# Estimates from a network trained on simulations (not first-principles results)

Calculations on sodium at the calcium position in double perovskite tricalcium tellurate (at the defect's most favorable μ limit) with ML-r2SCAN with HSE06 band edges (remark: further charges may be stable) yield a midgap formation energy of -0.33 eV.
Calculations on thulium at the silver position in cubic Ag$_{3}$CuI$_{4}$ (P$\bar{4}$3m, #215) with an ML model of the study of a defect (r2SCAN+rVV10, against HSE06's band edges) (remark: further charges may be stable) yield a formation energy of the defect with the Fermi level at mid-gap, under growth conditions that favour it of 3.03 eV.
With an ML model of the study of a defect (r2SCAN+rVV10, against HSE06's band edges), we obtain for tin at the sulfur position in cubic HgCd$_{3}$S$_{4}$ (P$\bar{4}$3m, #215) (remark: further charges may be stable) a formation energy of the defect with the Fermi level at mid-gap, under growth conditions that favour it of 3.11 eV.
Calculations on vanadium at the aluminum position in tetragonal Ga$_{3}$AlP$_{4}$ (I$\bar{4}$2m, #121) with an ML model of the study of a defect (r2SCAN, against HSE06's band edges, with one trapped carrier's self-interaction removed) (remark: further charges may be stable) yield a formation energy of the defect with the Fermi level at mid-gap, under growth conditions that favour it of 1.43 eV.
With ML-r2SCAN with HSE06 band edges, we obtain for V on Zr's site in Mg4ZrN4 (P-1) (in the growth that favours it most) (remark: further charges may be stable) a midgap formation energy of -0.84 eV.
Calculations on zirconium at the carbon position in monoclinic C$_{5}$H$_{8}$NO$_{4}$Tl (P2$_{1}$, #4) (at the defect's most favorable μ limit) with ML-r2SCAN with HSE06 band edges (remark: further charges may be stable) yield a midgap formation energy of 4.24 eV.
With ML-r2SCAN with HSE06 band edges, we obtain for potassium at the magnesium position in monoclinic SrMgP$_{3}$O$_{2}$N$_{5}$ (P2$_{1}$/c, #14) (at the defect's most favorable μ limit) (remark: further charges may be stable) a midgap formation energy of 1.67 eV.
With ML-r2SCAN+rVV10 with HSE06 band edges, we obtain for a sulfur-site vacancy in monoclinic Ba$_{2}$GeTe$_{2}$S$_{2}$ (P2$_{1}$/m, #11) (at the defect's most favorable μ limit) (remark: further charges may be stable) a midgap formation energy of 0.97 eV.
With ML-r2SCAN+rVV10 with HSE06 band edges, we obtain for a francium-site vacancy in tetragonal FrMnP (P4/nmm, #129) (at the defect's most favorable μ limit) (remark: further charges may be stable) a midgap formation energy of 0.42 eV.
With ML-r2SCAN with HSE06 band edges, we obtain for aluminum at the germanium position in monoclinic Be$_{2}$Ge$_{2}$AsP$_{3}$ (C2, #5) (at the defect's most favorable μ limit) (remark: further charges may be stable) a midgap formation energy of 0.14 eV.
With ML-r2SCAN with HSE06 band edges, we obtain for hydrogen at the oxygen position in monoclinic La$_{2}$ScAlO$_{6}$ (P2$_{1}$/c, #14) (at the defect's most favorable μ limit) (remark: further charges may be stable) a midgap formation energy of 0.64 eV.
Calculations on vanadium at the aluminum position in monoclinic ScAl$_{7}$N$_{8}$ (P2$_{1}$/c, #14) with an ML model of the study of a defect (r2SCAN, against HSE06's band edges) (remark: further charges may be stable) yield a formation energy of the defect with the Fermi level at mid-gap, under growth conditions that favour it of 1.24 eV.